hexagonal BeLi$_3$Na$_3$S$_4$ (space group P6$_3$mc, No. 186), point defect S$_\text{Li}$ by ML-DD-RSH-CAM (remark: further charges may be stable) → charge-state transition level (+/0) referenced to the VBM 1.85 eV
RbCdSb (space group P4/nmm), Cd on Rb's site by ML-hybrid DFT (HSE06) (remark: further charges may be stable) → charge-state transition level (+/0) referenced to the VBM 0.33 eV